# Neural-network predictions for real and hypothetical materials

When ZnAgCuPd in P4mm is calculated with ML-DFT (r2SCAN), the Debye temperature is 281 K.

We ran ML-r2SCAN+U on VCrBi2O8 in I-4 and found that its Debye temperature is 337 K.